# Learned estimates of DFT results for known or invented materials

crystal  symmetry  case  method  remark  result
TaGa2  I41/amd  (116) surface  ML-RPBE  -  hydrogen adsorption energy calculated with the RPBE functional -0.32 eV
Y₀.₅La₀.₅InO₃/PbHfO₃ heterostructure grown on Ba₀.₅Pb₀.₅SnO₃(001)  -  -  an ML model of a dielectric-dependent hybrid with spin–orbit coupling  this method failed a lab check  conduction band step from La₀.₅Y₀.₅InO₃ to PbHfO₃ -0.62 eV
(101̄0)-oriented trigonal Be₂CaP₂ surface  #164  from the bulk band edges  ML-DFT-HSE06  -  ionization potential (IP) 3.15 eV
hexagonal ordered CdSe₀.₅S₀.₅  #186  -  ML-DFT-r2SCAN  -  average electron effective mass 0.131 m0
BiSb2Se5  P2/c  -  ML-r²SCAN+rVV10  -  compression modulus 27.8 GPa
tetragonal Ag₂In₃MgTmLa₂  #127  -  ML-DFT-r2SCAN  -  shear modulus μ 28.4 GPa
tetragonal RbN₃  #113  V_N, Δμ at the growth limit of lowest defect ΔH_f  ML-r²SCAN+rVV10 with HSE06 band edges  further charges may be stable  midgap formation energy 0.90 eV
rhombohedral PdCoMg₁₅O₁₁  #166  -  ML-DFT-r2SCAN  -  shear modulus μ 108 GPa
GaAs channel with an a-Pr₀.₆Y₀.₄O₁.₅ dielectric  -  -  ML-r²SCAN with hybrid band edges  a learned potential made the glass; this method failed a lab check; 4f levels left out  CBO (Pr₀.₆Y₀.₄O₁.₅ minus GaAs) 1.78 eV
monoclinic TiTe₂O₆  #14  Sb_O  ML-DFT-HSE06  further charges may be stable  (0/−) defect level above the top of the valence band 2.81 eV
(111̄)-oriented monoclinic SrGe₇N₁₀ surface  #7  -  ML-DFT-r2SCAN  -  γ_surf 1.55 J/m^2
orthorhombic LaLuO₂Se  #63  -  ML-DFT-r2SCAN  -  compression modulus 95 GPa
Ag(Sb) alloy at 500 K  -  -  ML-DFT-r2SCAN  -  free energy change per solute atom on segregation from the bulk to grain boundaries -0.18 eV
amorphous Si94La6 oxynitride with 27% N  -  -  an ML model of a learned potential  -  ρ 2.78 g/cm³
a-GeSbTe (atomic ratio Ge:Sb:Te = 17:6:77)  -  -  ML-r²SCAN+D3  a learned potential made the glass  formation energy 0.07 eV per atom
(401)-oriented monoclinic Rb₂GeSe₄ surface  #12  from the bulk band edges  ML-r²SCAN+rVV10  -  ionization potential (IP) 4.73 eV
orthorhombic ordered K₀.₈Rb₁.₂TlF₃  #38  -  ML-DFT-r2SCAN  -  average electron effective mass 0.77 m0
orthorhombic AlCo₄Mn₃  #69  -  ML-DFT-r2SCAN  -  estimated band gap 0.00 eV
Zn(0001) on MgTiO3(0001) (ilmenite structure)  -  -  ML-r²SCAN+rVV10 with HSE06 band edges  -  barrier height Φ_Bn 1.73 eV
monoclinic Al₂NiCl₈  #15  T/K = 300  ML-r²SCAN+U+rVV10  -  isotopically pure lattice thermal conductivity 0.95 W/(m K)
monoclinic Sc₂Se₂S  #12  -  ML-HSE06, on the structure from r²SCAN+rVV10  -  optical permittivity ε_opt 7.42
PtSi/a-ZrO₂, with 7 interfacial O atoms per nm²  -  -  ML-DFT-r2SCAN  a learned potential made the glass; this method failed a lab check  WF_eff 4.39 eV
(221)-oriented cubic Pt₃Al surface  -  -  ML-DFT-r2SCAN  -  γ_surf 2.00 J/m^2
4H-SiC channel with an a-B₀.₆Y₀.₄O₀.₉₁N₀.₃₉ dielectric  -  -  ML-r²SCAN with hybrid band edges  a learned potential made the glass; this method failed a lab check  CBO (B₀.₆Y₀.₄O₀.₉₁N₀.₃₉ minus 4H-SiC) 1.29 eV